hexagonal rubidium magnesium trifluoride (RbMgF3) (P6_3/mmc), Al_Mg, growth conditions most conducive to defect formation; ML-r2SCAN with HSE06 band edges (remark: further charges may be stable); formation energy with the Fermi level at midgap -1.6 eV
amorphous Si73Y20Ti7 oxynitride with 9% N; an ML model of a learned potential; specific mass 2.9 g cm⁻³
monoclinic SnTe2O6 (C2/c); ML-DFT-r2SCAN; orientation-averaged linear expansion coefficient α(300 K) 9 10⁻⁶/K
Rb2S (Fm-3m), (110) surface, from the bulk band edges; ML-DFT-HSE06; valence band maximum below the vacuum level 4.0 eV
hexagonal TiNb3Se6 (P6_322); ML-DFT-HSE06; estimated band-gap energy 0.0 eV
ZnY2Te4 (Pnma); ML-r2SCAN, quasi-harmonic to first order; mean linear thermal expansion coefficient at 300 K from r2SCAN 9 10⁻⁶/K
RhBa on amorphous ZrO2; ML-DFT-r2SCAN (remark: a learned potential made the glass; this method failed a lab check); effective metal work function 3.6 eV
monoclinic AgBi5Nb4O18 (Cm), (40-1) surface; ML-r2SCAN+rVV10; surface energy per unit area 1.0 J/m²
ScSn2 on 3C-SiC(001); ML-DFT-r2SCAN; interface energy 1.7 J/m²
monoclinic Ca3VO4 (P2/c), at T = 300 K; ML-r2SCAN+U; isotope-pure lattice thermal conductivity (LTC) 16 W m-1 K-1
amorphous SiO2/HfO2 with an oxide layer of 75% Tl and 25% Nd; ML-DFT-r2SCAN (remark: a learned potential made the glass; this method failed a lab check; the HfO2 is largely crystalline); ΔVt -1.03 V
Os(0001) coating on VSi-terminated V3Si(001) (A15 type); ML-r2SCAN+rVV10 (remark: this method failed a lab check); ideal work of separation (W_sep) 5.3 J/m²
amorphous Ir52Ge42B6; ML-DFT-r2SCAN (remark: a learned potential made the glass); energy of formation -0.1 eV atom⁻¹
monoclinic Ca5Al2Si3O14 (C2/c); ML-DFT-r2SCAN; hole mass 4 m_e
Ni4Be3Ge2 (F-43m); ML-DFT-PBEsol; shear modulus 58 GPa
cubic Ce2Rh2O7 (Fd-3m), (310) surface; ML-DFT-r2SCAN; valence band maximum below the vacuum level 4.4 eV
Mg2Ge2As3P (C2), (11-1) surface; ML-DFT-r2SCAN; surface energy per unit area 0.7 J/m²
YTi4As2 (P1); ML-DFT-PBEsol; formation enthalpy -0.8 eV atom⁻¹
amorphous Ti11Ga9As25S55; ML-r2SCAN+rVV10 (remark: a learned potential made the glass); gravimetric density 3.3 g cm⁻³
monoclinic K3NbO2(SO4)2 (P2_1); ML-DFT-HSE06; ε_∞ 2.4
Mo3W on top of SiO2; ML-DFT-r2SCAN (remark: a learned potential made the glass); work per unit area to separate the interface without relaxation 1.8 J/m²
bilayer TiMnTe; ML-r2SCAN+rVV10 (remark: this method failed a lab check); interfacial work of separation 0.41 J/m²
Zn9Se8Cl2 (P42/nmc), (100) surface; ML-r2SCAN+rVV10; surface energy per unit area 0.5 J/m²
triclinic Cu(C3F4O3N)2·2H2O (P-1); ML-r2SCAN+rVV10; hole mass 23 m_e